Estimated by a model fitted to DFT

Within estimated r2SCAN+rVV10, Pm-3m TiRe(110) on P-3m1 CaMg2As2(0001) (remark: this method failed a lab check: work of separation) is found to have a W_sep of 1.79 J m-2.
Zr2Ni (101) grown on OsSb2 (010) was studied in estimated r2SCAN+rVV10 (remark: this method failed a lab check: work of separation), where its W_sep equals 3.03 J m-2.
Within estimated r2SCAN+rVV10, HfC (100) grown on Bi (01-12) is found to have a W_sep of 1.34 J m-2.
Within estimated r2SCAN+rVV10, LaH2 (111) grown on CuInO2 (01-12) (remark: this method failed a lab check: work of separation) is found to have a W_sep of 1.73 J m-2.
Ti3B4 (001) grown on In (101) was studied in estimated r2SCAN+rVV10, where its W_sep equals 2.64 J m-2.
TaRu (101) grown on PdCoO2 (0001) was studied in estimated r2SCAN+rVV10, where its W_sep equals 5.68 J m-2.
PmPo (100) grown on Au (111) was studied in estimated r2SCAN+rVV10, where its W_sep equals 1.75 J m-2.
Within estimated r2SCAN+rVV10, PtGe (001) grown on Ir (100) is found to have a W_sep of 3.73 J m-2.